Task: estimate the ML-DFT (r2SCAN) result for Gd1 Nb1 O6 Ti1 (P2$_{1}$/c, No. 14) (remark: without LO-TO splitting).
Answer: highest phonon wavenumber at q = 0 (without LO–TO splitting) 829 cm-1

Q: What does ML-DFT (r2SCAN) give for Ca12 Ga4 In2 O21 (R$\bar{3}$m, No. 166) (remark: without LO-TO splitting)?
A: The highest phonon wavenumber at q = 0 (without LO–TO splitting) is 708 cm-1.

Q: What does ML-DFT (r2SCAN) give for NaInSi$_{2}$O$_{6}$ clinopyroxene (remark: without LO-TO splitting)?
A: The highest phonon wavenumber at q = 0 (without LO–TO splitting) is 1074 cm-1.

Task: estimate the ML-r²SCAN+U+rVV10 result for Co2(TeO3)F2 (P21/m) (remark: without LO-TO splitting).
Answer: highest phonon wavenumber at q = 0 (without LO–TO splitting) 767 cm-1

Task: estimate the ML-r²SCAN+rVV10 result for Lu3 N4 Y1 (R3m, No. 160) (remark: without LO-TO splitting).
Answer: highest phonon wavenumber at q = 0 (without LO–TO splitting) 598 cm-1

Task: estimate the ML-DFT (r2SCAN) result for Hf2 Hg1 In1 Tc1 Tl2 (P6$_{3}$/mmc, No. 194) (remark: without LO-TO splitting).
Answer: highest phonon wavenumber at q = 0 (without LO–TO splitting) 227 cm-1

Task: estimate the ML-r²SCAN+U result for Ca1 Fe4 O8 Zn1 (F$\bar{4}$3m, No. 216) (remark: without LO-TO splitting).
Answer: highest phonon wavenumber at q = 0 (without LO–TO splitting) 662 cm-1

Q: What does ML-DFT (r2SCAN) give for O5 Si1 Sr3 (R3m, No. 160) (remark: without LO-TO splitting)?
A: The highest phonon wavenumber at q = 0 (without LO–TO splitting) is 952 cm-1.

Q: What does ML-DFT (r2SCAN) give for Na2ZnBr4 (Pnma) (remark: without LO-TO splitting)?
A: The highest phonon wavenumber at q = 0 (without LO–TO splitting) is 236 cm-1.

Q: What does ML-r²SCAN+rVV10 give for RbMnBi (P4/nmm) (remark: without LO-TO splitting)?
A: The highest phonon wavenumber at q = 0 (without LO–TO splitting) is 178 cm-1.

Q: What does ML-r²SCAN+D4 give for Ge3 O8 Si1 Sn3 (R3, No. 146) (remark: without LO-TO splitting)?
A: The highest phonon wavenumber at q = 0 (without LO–TO splitting) is 858 cm-1.

Q: What does ML-r²SCAN+rVV10 give for monoclinic TiBr$_{4}$ (remark: without LO-TO splitting)?
A: The highest phonon wavenumber at q = 0 (without LO–TO splitting) is 386 cm-1.

Q: What does ML-r²SCAN+rVV10 give for Ga1 La5 Se4 (I4/m, No. 87) (remark: without LO-TO splitting)?
A: The highest phonon wavenumber at q = 0 (without LO–TO splitting) is 184 cm-1.

Q: What does ML-PBE0 give for As6 Fe2 O21 Zn4 (P2$_{1}$, No. 4) (remark: without LO-TO splitting)?
A: The highest phonon wavenumber at q = 0 (without LO–TO splitting) is 951 cm-1.

Task: estimate the ML-r²SCAN0 result for Sm2Hf2W2O13 (P-4m2) (remark: without LO-TO splitting).
Answer: highest phonon wavenumber at q = 0 (without LO–TO splitting) 953 cm-1

Task: estimate the ML-r²SCAN+U result for Ca1 Fe1 Ir1 O12 Sb3 (R3c, No. 161) (remark: without LO-TO splitting).
Answer: highest phonon wavenumber at q = 0 (without LO–TO splitting) 809 cm-1

Q: What does ML-DFT (r2SCAN) give for B1 Ca1 In3 P5 (I422, No. 97) (remark: without LO-TO splitting)?
A: The highest phonon wavenumber at q = 0 (without LO–TO splitting) is 637 cm-1.

Q: What does ML-r²SCAN+U give for Cu3 Fe1 O9 Rh4 (P1, No. 1) (remark: without LO-TO splitting)?
A: The highest phonon wavenumber at q = 0 (without LO–TO splitting) is 650 cm-1.

Task: estimate the ML-DFT (r2SCAN) result for Cu2 Ge1 O2 Se1 (Imm2, No. 44) (remark: without LO-TO splitting).
Answer: highest phonon wavenumber at q = 0 (without LO–TO splitting) 689 cm-1

Q: What does ML-DFT (r2SCAN) give for Cs2 Sc1 Se4 Y1 (P$\bar{3}$m1, No. 164) (remark: without LO-TO splitting)?
A: The highest phonon wavenumber at q = 0 (without LO–TO splitting) is 249 cm-1.

Task: estimate the ML-DFT (r2SCAN) result for Ga2 Ge2 Mg1 S6 (Cc, No. 9) (remark: without LO-TO splitting).
Answer: highest phonon wavenumber at q = 0 (without LO–TO splitting) 393 cm-1

Q: What does ML-r²SCANh give for Ca1 Mo1 O4 (I4$_{1}$/a, No. 88) (remark: without LO-TO splitting)?
A: The highest phonon wavenumber at q = 0 (without LO–TO splitting) is 927 cm-1.

Q: What does ML-r²SCAN+rVV10 give for K3 S4 Ta1 (P2$_{1}$/c, No. 14) (remark: without LO-TO splitting)?
A: The highest phonon wavenumber at q = 0 (without LO–TO splitting) is 446 cm-1.

Task: estimate the ML-HSEsol result for Ga1 La1 Se2 (P2$_{1}$/m, No. 11) (remark: without LO-TO splitting).
Answer: highest phonon wavenumber at q = 0 (without LO–TO splitting) 238 cm-1

Task: estimate the ML-r²SCAN+U result for Cd1 F6 Mo1 (R$\bar{3}$, No. 148) (remark: without LO-TO splitting).
Answer: highest phonon wavenumber at q = 0 (without LO–TO splitting) 623 cm-1

Task: estimate the ML-r²SCANh result for O12 Sb4 Ti3 (I$\bar{4}$3d, No. 220) (remark: without LO-TO splitting).
Answer: highest phonon wavenumber at q = 0 (without LO–TO splitting) 927 cm-1

Task: estimate the ML-r²SCAN+rVV10 result for Cl3 H1 Tl2 (P$\bar{1}$, No. 2) (remark: without LO-TO splitting).
Answer: highest phonon wavenumber at q = 0 (without LO–TO splitting) 1782 cm-1

Q: What does ML-r²SCAN+rVV10 give for C$_{15}$H$_{11}$N$_{3}$O$_{4}$S (P2$_{1}$, No. 4) (remark: without LO-TO splitting)?
A: The highest phonon wavenumber at q = 0 (without LO–TO splitting) is 3255 cm-1.

Q: What does ML-DFT (r2SCAN) give for GdTiTaO6 (R32) (remark: without LO-TO splitting)?
A: The highest phonon wavenumber at q = 0 (without LO–TO splitting) is 795 cm-1.

Task: estimate the ML-DFT (r2SCAN) result for La2 O5 Zr1 (Pnma, No. 62) (remark: without LO-TO splitting).
Answer: highest phonon wavenumber at q = 0 (without LO–TO splitting) 696 cm-1

Q: What does ML-r²SCAN+rVV10 give for Cr2 O8 Pt1 (C2/m, No. 12) (remark: without LO-TO splitting)?
A: The highest phonon wavenumber at q = 0 (without LO–TO splitting) is 1028 cm-1.

Q: What does ML-DFT (r2SCAN) give for Tl2P2S6 (Immm) (remark: without LO-TO splitting)?
A: The highest phonon wavenumber at q = 0 (without LO–TO splitting) is 637 cm-1.